{"compound": "SmKAs2S6", "space_group": "P2_1, no. 4", "method": "ML-r²SCAN", "max. polar LO freq. [cm⁻¹]": 454}